Estimates, from a fitted model

For each compound: ML-estimated volume per atom [Å³]; ML-estimated heat of formation [eV/atom]; ML-estimated linear thermal expansion coefficient [10⁻⁶/K]
Li3Ca0.3Sr0.7MnN3 = 11.51 -0.74 15.4
Ca3GaN3 (P6_3/m) = 16.25 -0.94 13.3
HgH3O4Cl2N2 (Cmcm) = 13.93 -0.36 30.7
trifluoramine (Pnma) = 15.72 -0.58 40.5
K6Na2RuH24W6O36 = 12.00 -1.62 22.1
KFe3P3H4O12Br2 (C2/c) = 12.89 -1.86 14.6
Ba4NdB3O10 = 15.49 -3.18 11.6
Ca3B7IO13 = 11.73 -2.86 13.6